{"formula": "Cr₇AgSn₇Pt₇Au", "sg": "P6̄m2", "xc": "ML-r²SCAN", "bulk modulus [GPa]": 127}
{"formula": "Ta₂NbW₅Os", "sg": "C2/m", "xc": "ML-r²SCAN", "plasma frequency [eV]": 5.12}
{"formula": "a-Si-Nb-Ca-O (cation ratio Si:Nb:Ca = 68:25:7)", "xc": "ML-r²SCAN", "remark": "a learned potential made the glass", "static dielectric constant": 6.73}
{"formula": "Pmn21 Ag3PSe4(110) on Fm-3m Ar(111)", "xc": "ML-r2SCAN+rVV10 with HSE06 band edges", "valence offset (film less substrate) [eV]": 5.49}
{"formula": "magnesium peroxide", "sg": "C2/c", "case": "(101̄) surface plane", "xc": "ML-r²SCAN", "surface energy [J/m2]": 0.87}
{"formula": "a-Al-Nb-O (cation ratio Al:Nb = 60:40)", "xc": "ML-r2SCAN+rVV10", "remark": "a learned potential made the glass", "formation energy [eV/atom]": -3.04}
{"formula": "amorphous Si60Y17Mg12Sc11 oxide", "xc": "ML-r²SCAN", "remark": "a learned potential made the glass", "estimated gap with tail states [eV]": 4.55}
{"formula": "SnO₂ (110) with a Ca₂Ta₂O₇ (110) overlayer", "xc": "ML-r2SCAN+rVV10", "remark": "this method failed a lab check", "work of separation [J/m²]": 1.15}
{"formula": "ordered Mg₀.₂₅Cd₀.₇₅O", "sg": "P4̄3m", "case": "point defect Au_Mg", "xc": "ML-HSE06", "remark": "further charges may be stable", "transition level above valence band (+1/0) [eV]": 1.20}
{"formula": "LaRu₂/β-Ga₂O₃ (100) contact", "xc": "ML-r²SCAN", "interface energy [J/m²]": -3.15}
{"formula": "BiZn₃P₃", "sg": "P6₃/mmc", "xc": "ML-HSE06", "electronic permittivity": 13.7}
{"formula": "Rb₂K₂ZrPo₄", "sg": "P2₁/c", "xc": "ML-r²SCAN", "electronic permittivity": 4.38}
{"formula": "Be₉Si₈SnSb₁₈", "sg": "P2₁", "case": "(101̄) surface plane", "xc": "ML-r2SCAN+rVV10", "ionization energy [eV]": 4.82}
{"formula": "YIr/6H-SiC (0001) contact", "xc": "ML-r2SCAN with HSE06 band edges", "remark": "this method failed a lab check", "electron barrier [eV]": 1.10}
{"formula": "PbNbO₃Br", "sg": "C2/m", "case": "(100) surface plane, from the bulk band edges", "xc": "ML-r²SCAN", "ionization energy [eV]": 6.96}
{"formula": "GaSb/GaAs0.375Sb0.625 on GaAs(001)", "xc": "ML-HSE06 + SOC", "remark": "this method failed a lab check", "hole barrier from the first layer into the second [eV]": 0.35}